Surrogate-model predictions

4H-SiC, As on Si's site next to Bi on Si's site / ML-predicted HSE06 / binding energy (positive if they attract) (between neutral defects): 1.33 eV